Estimated by a model fitted to DFT

At the ML-estimated r²SCAN+rVV10 level, MgO (100) on SrN2O6 (100) shows a work of separation of 0.38 J m⁻².